These calculated values have been blurred a little, so none is exact

With approximate HSE06, we obtain for a single Ti atom replacing In directly beside one C atom in place of a host O atom in bixbyite In2O3 a transition level for +2/+1 relative to the VBM of 2.12 eV.